Estimated by a model fitted to DFT

CsCl-type TbZn(110)/rock-salt HgPo(100) stack; estimated r2SCAN+rVV10; work of separation 1.88 J/m²
hexagonal WSe$_2$(0001)/tetragonal BiOCl(001) stack; estimated r2SCAN+rVV10; work of separation 0.28 J/m²
cubic SrHg(110)/cubic CuBr(110) stack; estimated r2SCAN+rVV10 (remark: this method failed a lab check: work of separation); work of separation 1.28 J/m²
cubic CaS(100)/tetragonal LaOF(001) stack; estimated r2SCAN+rVV10; work of separation 1.4 J/m²
hexagonal Ta$_4$AlC$_3$(0001)/C15 ZrW$_2$(110) stack; estimated r2SCAN+rVV10; work of separation 4.72 J/m²
WB(112) (α-MoB type)–Mg(0001) interface; estimated r2SCAN+rVV10 (remark: this method has passed no lab check, and failed one on pairs that react); work of separation 2.37 J/m²
fcc Co(100)/cubic RbCaF$_3$(110) stack; estimated r2SCAN+rVV10 (remark: this method failed a lab check: work of separation); work of separation 0.58 J/m²
cubic ZrB$_{12}$(110)/cubic LaNi$_2$(110) stack; estimated r2SCAN+rVV10; work of separation 4.41 J/m²
hexagonal Sc$_5$Ge$_3$(10-10)/orthorhombic ZrGe$_2$(010) stack; estimated r2SCAN+rVV10; work of separation 3.15 J/m²
cubic LiZn(100)/tetragonal CdSnAs$_2$(100) stack; estimated r2SCAN+rVV10 (remark: this method failed a lab check: work of separation); work of separation 1.41 J/m²
AlB2-type YbSi$_2$(10-11)/orthorhombic Rb$_2$S$_3$(100) stack; estimated r2SCAN+rVV10 (remark: this method failed a lab check: work of separation); work of separation 0.94 J/m²
CsCl-type PrHg(110)/A15 Nb$_3$Au(100) stack; estimated r2SCAN+rVV10; work of separation 2.65 J/m²